Neural-network predictions for possibly hypothetical materials (not calculations):

When a neutral Co vacancy in Co3Mo [Fm-3m] (Co-rich) is calculated with ML-DFT-r2SCAN, the formation enthalpy is 1.5 eV.
When neutral V_{N} in orthorhombic Au2LaN3 [No. 36] (at the N-rich extreme) is calculated with ML-DFT-r2SCAN, the formation enthalpy is 0.2 eV.
We ran ML-DFT-r2SCAN on neutral V_{N} in monoclinic Hf3N2Nb [No. 11] (at the N-rich extreme) and found that its formation enthalpy is 3.9 eV.
When neutral V_{B} in hexagonal BSn2Y [No. 180] (at the B-rich extreme) is calculated with ML-DFT-r2SCAN, the formation enthalpy is 1.0 eV.
We ran ML-DFT-r2SCAN on a neutral N vacancy in KGaN [P4/nmm] (N-rich) and found that its formation enthalpy is 1.6 eV.
We ran ML-DFT-r2SCAN on neutral V_{F} in monoclinic C18H16FNO2 [No. 4] (at the F-rich extreme) and found that its formation enthalpy is 3.9 eV.
We ran ML-DFT-r2SCAN on neutral V_{Os} in orthorhombic Os17Ti54 [No. 71] (at the Os-rich extreme) and found that its formation enthalpy is 3.2 eV.
When neutral V_{O} in tetragonal BaLaMgO6Sb [No. 131] (at the O-rich extreme) is calculated with ML-DFT-r2SCAN, the formation enthalpy is 4.5 eV.
When neutral V_{Zr} in cubic CuSnZr [No. 216] (at the Zr-rich extreme) is calculated with ML-DFT-r2SCAN, the formation enthalpy is -0.1 eV.
We ran ML-DFT-r2SCAN on a neutral P vacancy in Mg2Ir5InP2 [P4/mbm] (P-rich) and found that its formation enthalpy is 2.2 eV.
We ran ML-DFT-r2SCAN on a neutral Al vacancy in Rh4Be3Al [Im-3m] (Al-rich) and found that its formation enthalpy is 4.7 eV.
When neutral V_{Rh} in orthorhombic B3Nb3Rh [No. 63] (at the Rh-rich extreme) is calculated with ML-DFT-r2SCAN, the formation enthalpy is 2.6 eV.
When neutral V_{Sb} in orthorhombic HfSb3Sc2 [No. 71] (at the Sb-rich extreme) is calculated with ML-DFT-r2SCAN, the formation enthalpy is 3.3 eV.
When neutral V_{Ge} in monoclinic Cu5Ge2S7 [No. 5] (at the Ge-rich extreme) is calculated with ML-DFT-r2SCAN, the formation enthalpy is 2.8 eV.
We ran ML-DFT-r2SCAN on neutral V_{Ca} in cubic Ca3HoN4 [No. 229] (at the Ca-rich extreme) and found that its formation enthalpy is 4.3 eV.
We ran ML-DFT-r2SCAN on a neutral N vacancy in YZr2N3 [P4/mmm] (N-rich) and found that its formation enthalpy is 3.7 eV.
We ran ML-DFT-r2SCAN on neutral V_{Al} in hexagonal Al2Mo2N [No. 194] (at the Al-rich extreme) and found that its formation enthalpy is 1.8 eV.
When neutral V_{S} in monoclinic La2PdS5 [No. 4] (at the S-rich extreme) is calculated with ML-r2SCAN+rVV10, the formation enthalpy is 0.7 eV.
We ran ML-r2SCAN+U on neutral V_{O} in tetragonal Cu2GeO4 [No. 129] (at the O-rich extreme) and found that its formation enthalpy is 3.0 eV.
When neutral V_{Ag} in orthorhombic AgInO2 [No. 33] (at the Ag-rich extreme) is calculated with ML-DFT-r2SCAN, the formation enthalpy is 1.0 eV.
We ran ML-DFT-r2SCAN on neutral V_{N} in orthorhombic CeN4Th2 [No. 55] (at the N-rich extreme) and found that its formation enthalpy is 2.7 eV.
We ran ML-DFT-r2SCAN on neutral V_{Ba} in tetragonal BaHf2Pd4Sr [No. 123] (at the Ba-rich extreme) and found that its formation enthalpy is 1.8 eV.
We ran ML-DFT-r2SCAN on neutral V_{Ir} in trigonal Ca2Ir3Ni63Zn4 [No. 156] (at the Ir-rich extreme) and found that its formation enthalpy is 1.2 eV.
We ran ML-DFT-r2SCAN on neutral Vac_{V} in monoclinic N3V2Zr2 [No. 12] (at the V-rich extreme) and found that its formation enthalpy is 2.2 eV.